Properties predicted by machine learning for materials that may not exist (not first-principles results)

When orthorhombic IrRhNiCo (No. 47) is calculated with ML-r2SCAN meta-GGA, the resistivity times mean free path along best axis is 6.41 ×10⁻¹⁶ Ω m².

When tetragonal ZnGaLu2 (No. 123) is calculated with ML-r2SCAN meta-GGA, the resistivity times mean free path along best axis is 14.5 ×10⁻¹⁶ Ω m².

When Ba6YGa (C2/m) is calculated with ML-r2SCAN meta-GGA, the resistivity times mean free path along best axis is 49.1 ×10⁻¹⁶ Ω m².

When VFe4Si2 (P42/mnm) is calculated with ML-r2SCAN meta-GGA, the resistivity times mean free path along best axis is 13.8 ×10⁻¹⁶ Ω m².

We ran ML-r2SCAN+rVV10 on monoclinic SnTiTe4 (No. 12) and found that its resistivity times mean free path along best axis is 22.1 ×10⁻¹⁶ Ω m².

We ran ML-r2SCAN meta-GGA on TiAu4In (P4/mmm) and found that its resistivity times mean free path along best axis is 15.3 ×10⁻¹⁶ Ω m².

When tetragonal In4Sr4Sc (No. 139) is calculated with ML-r2SCAN meta-GGA, the resistivity times mean free path along best axis is 22.2 ×10⁻¹⁶ Ω m².

When trigonal Mn2CuCo2Sr (No. 164) is calculated with ML-r2SCAN meta-GGA, the resistivity times mean free path along best axis is 15.2 ×10⁻¹⁶ Ω m².

When orthorhombic Ni4NdC2 (No. 65) is calculated with ML-r2SCAN meta-GGA, the resistivity times mean free path along best axis is 10.6 ×10⁻¹⁶ Ω m².

When SrPrMn2O6 (P4/mmm) is calculated with ML-r2SCAN+U, the resistivity times mean free path along best axis is 27.2 ×10⁻¹⁶ Ω m².

When ZrNb2Ru5B2 (Cmmm) is calculated with ML-r2SCAN meta-GGA, the resistivity times mean free path along best axis is 17.7 ×10⁻¹⁶ Ω m².

When BaZn2SnAl (I-4m2) is calculated with ML-r2SCAN meta-GGA, the resistivity times mean free path along best axis is 14.6 ×10⁻¹⁶ Ω m².

We ran ML-r2SCAN meta-GGA on tetragonal InRh5Sc4 (No. 123) and found that its resistivity times mean free path along best axis is 23.5 ×10⁻¹⁶ Ω m².

When CaNi2Si2 (Cmcm) is calculated with ML-r2SCAN meta-GGA, the resistivity times mean free path along best axis is 13.4 ×10⁻¹⁶ Ω m².

When orthorhombic Sn18Al4ZrC (No. 71) is calculated with ML-r2SCAN meta-GGA, the resistivity times mean free path along best axis is 27.6 ×10⁻¹⁶ Ω m².

When tetragonal Au4Sn5Co (No. 123) is calculated with ML-r2SCAN meta-GGA, the resistivity times mean free path along best axis is 10.2 ×10⁻¹⁶ Ω m².